Output of a DFT surrogate

amorphous Si58Sr29Al9Ti4 oxide by ML-HSE (remark: a learned potential made the glass) -> predicted bandgap with tail states 4.90 eV
amorphous gallium-arsenic-antimony-selenium-sulfur (11 at.% Ga, 3 at.% As, 15 at.% Sb, 42 at.% Se and 29 at.% S) by ML-HSE (remark: a learned potential made the glass) -> predicted bandgap energy with band tails omitted 1.77 eV
amorphous Mg15.6Al15.6Si9.9O58.8 by ML-HSE (remark: a learned potential made the glass) -> predicted bandgap with tail states 5.15 eV
amorphous Si30.9Al5.9O48.7N14.6 by ML-HSE (remark: a learned potential made the glass) -> predicted bandgap with tail states 4.99 eV
amorphous Si23Al11.3Y1.1O64.6 by ML-r²SCAN (remark: a learned potential made the glass) -> predicted bandgap with tail states 4.73 eV
amorphous arsenic-tellurium-selenium (33 at.% As, 52 at.% Te and 15 at.% Se) by ML-HSE (remark: a learned potential made the glass) -> predicted bandgap energy with band tails omitted 1.44 eV
amorphous La32Si31Y28Ta9 oxide by ML-HSE (remark: a learned potential made the glass) -> predicted bandgap with tail states 5.43 eV
amorphous Se70Mg30 oxynitride with 21% N by ML-r²SCAN (remark: a learned potential made the glass) -> predicted bandgap with tail states 2.59 eV
amorphous Si26.1La5.4Ta2.4O66.2 by ML-HSE (remark: a learned potential made the glass) -> predicted bandgap with tail states 5.63 eV
amorphous Ge25Se17S58 by ML-r2SCAN+D3 (remark: a learned potential made the glass) -> predicted bandgap energy with band tails omitted 2.27 eV
amorphous gallium-selenium-sulfur (7 at.% Ga, 68 at.% Se and 25 at.% S) by ML-HSE (remark: a learned potential made the glass) -> predicted bandgap energy with band tails omitted 2.16 eV
amorphous La26.7Ge15O35N23.3 by ML-HSE (remark: a learned potential made the glass) -> predicted bandgap with tail states 3.46 eV
amorphous Al54Sr33Si13 oxide by ML-HSE (remark: a learned potential made the glass) -> predicted bandgap with tail states 5.02 eV
amorphous Ta42Y40Si18 oxide by ML-HSE (remark: a learned potential made the glass) -> predicted bandgap with tail states 5.03 eV
amorphous germanium-silicon-tellurium-selenium (34 at.% Ge, 12 at.% Si, 16 at.% Te and 38 at.% Se) by ML-HSE (remark: a learned potential made the glass) -> predicted bandgap energy with band tails omitted 1.79 eV
amorphous Y21Si15.8O63.2 by ML-HSE (remark: a learned potential made the glass) -> predicted bandgap with tail states 5.60 eV